Wherever a method is named below, the value is a machine-learned estimate of what it would give, not a calculation or measurement. Some random noise has been added.

According to ML-predicted r2SCAN, the separation energy per unit area (after relaxation, impurity kept on the side that minimizes the energy) for an overlayer of TiAl(101) on IrO2(100) (rutile structure) with an amount of Cl equivalent to 1/2 ML at the buried interface (remark: not checked against measurements) equals about 2.2 J/m2.
With exchange and correlation described by ML-predicted r2SCAN, the segregation energy per dopant atom for P at a site normally held by Si where Y3Si5 meets SiGe(001) (remark: an idealized interface) is -0.7 eV.
The ML-predicted r2SCAN functional places the work of separation after relaxation for the Sn(100)-on-SiO2(111) (α-cristobalite structure) interface carrying Cl at 1/3 monolayer coverage (remark: not checked against measurements) at about 0.18 J/m².
Evaluating the defect binding energy (pair and separate parts all uncharged, positive means bound) for SiGe, ordered as zinc blende (the real alloy is random) containing an extra Au atom between lattice sites and Sn occupying one Si site as nearest neighbours with ML-predicted HSE06 gives about 0.2 eV.
Q: What is the ML-predicted r2SCAN+rVV10 relaxed interfacial work of separation for the Ru(0001)/YVO4(100) (zircon structure) boundary decorated with 7.9e14 atoms/cm² of C (remark: this method failed a lab check: a work of adhesion's change between two substrates)? A: about 1.01 J/m².
[ML-predicted r2SCAN] The relaxed separation energy per unit area for Ni(111) on HfSiO4(100) (zircon structure) with Cr impurities at 6.4e14 cm⁻² where the two meet (remark: not checked against measurements) is 0.60 J/m².
In the ML-predicted HSE06 description of a defect pair in SiGe (F-43m) with S on the Ge sublattice next to the P_Ge substitutional defect, the binding energy (drop in energy from two distant neutral defects to one neutral pair) is 0.45 eV.
Property: segregation energy per dopant atom; system: the O_i defect at the junction of BaGe6 (relaxed from COD 4341768) and Si(001) (remark: an idealized interface); ML-predicted r2SCAN value: about -0.99 eV.
